Values estimated by a neural network:

ML-r2SCAN predicts that ZnGa2GeN4 in I-4 has a mean electron effective mass of 0.19 m_e.
ML-r2SCAN with HSE06 band edges gives an erbium-on-copper substitution in copper molybdate (CuMoO₄) in I4₁/a, tetragonal (under the most favorable growth conditions for the defect) (remark: further charges may be stable) a formation energy with Fermi level in mid gap of 0.8 eV.